Task: estimate the ML-r2SCAN+rVV10 result for In5GaBi2 (1 1 0) (Pbam, #55).
Answer: surface energy 0.45 J/m²

Task: estimate the ML-r2SCAN meta-GGA result for a (3 0 2) slab of AlOF (aluminium oxyfluoride) (P41212, #92).
Answer: surface energy 1.35 J/m²

Task: estimate the ML-r2SCAN meta-GGA result for the (11-20) surface of Tb7FeI12 (R-3).
Answer: surface energy 0.13 J/m²

Task: estimate the ML-r2SCAN meta-GGA result for the (115) surface of Ta2Ni7 (Fmmm).
Answer: surface energy 2.61 J/m²

Q: What does ML-r2SCAN meta-GGA give for Fe3Au3Pt2 (1 1 2) (Pmmm, #47)?
A: The surface energy is 1.39 J/m².

Task: estimate the ML-r2SCAN+rVV10 result for AlCrS3 (0 1 0) (Cmc21, #36).
Answer: surface energy 0.17 J/m²

Task: estimate the ML-r2SCAN+rVV10 result for SnSb2O7 (0 1 2) (Pnna, #52).
Answer: surface energy 1.52 J/m²

Q: What does ML-r2SCAN meta-GGA give for a (0001) slab of Mn3N2 (trimanganese dinitride) (R-3c, #167)?
A: The surface energy is 1.65 J/m².

Task: estimate the ML-r2SCAN meta-GGA result for Ca4Mg12Sn7Pd5Au4 (1 1 0) (P-1, #2).
Answer: surface energy 0.89 J/m²

Task: estimate the ML-r2SCAN meta-GGA result for KSr3Ta4O12 (4 1 1) (Im-3m, #229).
Answer: surface energy 1.37 J/m²

Task: estimate the ML-r2SCAN meta-GGA result for HfZr3 (10-14) (R-3m, #166).
Answer: surface energy 1.81 J/m²

Task: estimate the ML-r2SCAN meta-GGA result for Ti2NbB4 (1 2 3) (Immm, #71).
Answer: surface energy 3.22 J/m²